Estimates, from a fitted model

# ML-estimated CTE [10⁻⁶/K]; ML-estimated bulk modulus B [GPa]
Sn₀.₀₄Ir₀.₉₆S₂: 7.5 130
fluorine: 44.1 4.0
IrSe₁.₉₅S₀.₀₅: 9.0 110
Na0.99Fe0.8Ni0.2O2: 11.1 120
K₂V₄Zn₄O₁₅: 13.6 46
Nd₁.₉₄La₀.₀₆NaRuO₆ (#14): 12.4 120
CuTi₀.₉₈Mn₀.₀₂O₃: 7.8 110
Mg₀.₉₇Mn₀.₀₃Cu₀.₉₅Sb: 17.3 63
KAl₃H₁₀: 14.7 27
Dy₆Mg₂₃: 18.4 42
MnRuVSi: 8.2 230
Fe₄SiC₄: 8.7 210
LaCr₀.₇Mg₀.₃O₃: 9.3 170
KZr₂BiS₆: 13.1 35
O₈Si₃Ti: 3.9 65
Li₀.₉₀₁₆Na₀.₀₇₈₄MnO₂ (#59): 14.7 110
Co₂.₈₆Fe₁.₁₄N: 10.8 200
ZrSnF₇: 13.9 33
DyScAs: 11.6 80
ZrHfInN: 8.4 170
CsDyF₄: 19.3 43
Mn₂Sb₀.₈₂Bi₀.₁₈: 27.3 55
C₄GaSiTi₆: 9.5 170
Al₁.₀₀₂Fe₀.₀₀₂₇Sn₀.₀₀₀₃HO₂: 8.7 150
BaSO3: 18.2 52
Al₁.₉₆Ga₀.₀₄O₃ (#167): 6.4 250
ZnCuO₂: 8.6 130
CeCa0.94Sr0.06Si: 12.6 48
Sr₂P₆O₁₁: 17.3 39
Tb6Ga8Ni3O24: 8.8 170
CeIr(BO₃)₂: 6.3 160
Co₀.₇₁Mg₀.₂₉O: 12.3 170